Properties of Ag3 B1 Ga2 Lu2 O9
ML-estimated highest phonon frequency: 984 cm⁻¹
For H1 La1 O12 Sb4: ML-estimated enthalpy of formation ≈ -1.87 eV/atom
pretty sure the ML-estimated coefficient of thermal conductivity of Zr$_{0.9}$V$_{0.1}$O$_{2}$ is 8.0 W/(m K)
As6 Ba10 H2 O29 V2 is characterized by an ML-estimated thermal conductivity of 1.6 W/(m K).
We study O7 Te1 W1 Zr1 (P2$_{1}$/c), whose ML-estimated volume per atom V₀ is 14.54 Å³.
% Ca2 Ga1 Sm1 Te5: ML-estimated band gap = 1.23 eV